Estimates, from a fitted model

compound | ML-estimated lattice constant c [Å]
KCu$_2$Te$_2$ (space group I4/mmm, #139), 13.3
GaFe$_4$Sm (space group P6/mmm, #191), 4.20
OsCo$_{0.25}$Rh$_{0.75}$ (space group P6$_3$/mmc, #194), 5.1
Dy$_6$CdSi$_2$S$_{14}$ (space group P6$_3$, #173), 5.9
Na2FeO8RbV2 (space group P-3), 7.9
Lu$_2$TeO$_2$ (space group I4/mmm, #139), 12.5
Nb$_{0.78}$Ta$_{0.22}$S$_2$ (space group R3m, #160), 19.7
Mn0.81Zn0.19NiGe (space group P63/mmc), 6.8